## LaScO₃/LaGaO₃ heterojunction, pseudomorphic on PrScO₃(001)
an ML model of a dielectric-dependent hybrid with spin–orbit coupling results
remark: this method failed a lab check
valence band offset E_v(LaScO₃) − E_v(LaGaO₃): -0.07 eV

## rhombohedral Bi₄SnMg₂ (R3m, no. 160), (101̄7) slab
an ML model of the study of adsorption in HSE06+D4 (starting from r2SCAN's structures) results
ΔE_ads of F (HSE06-D4): -1.38 eV

## Na5Nd4Si4O16F (I-4), Al on Si's site
ML-r2SCAN with HSE06 band edges results
remark: further charges may be stable; 4f levels left out
acceptor ionization energy (0/-1): 1.29 eV

## triclinic Fe₄Ga₃Mn₄Ti₆O₂₉ (P1̄, no. 2)
ML-r2SCAN+U results
formation energy: -2.45 eV per atom

## BiSc0.75In0.25O3/KTaO3 on BiSc0.75In0.25O3(001)
an ML model of a dielectric-dependent hybrid with spin–orbit coupling results
remark: this method failed a lab check
conduction band offset E_c(KTaO₃) − E_c(BiSc₀.₇₅In₀.₂₅O₃): -0.57 eV

## hexagonal GaP₃N₆ (P6/mmm, no. 191)
ML-r2SCAN+rVV10 results
predicted energy band gap: 2.13 eV

## AuAl₂(111) contact to BiOCl monolayer
ML-r2SCAN+rVV10 with HSE06 band edges results
remark: this method failed a lab check
n-type SBH: -0.37 eV

## rhombohedral Pd₈MgSr₃ (R3m, no. 160)
ML-r²SCAN results
Drude plasma energy ħΩ_p: 3.17 eV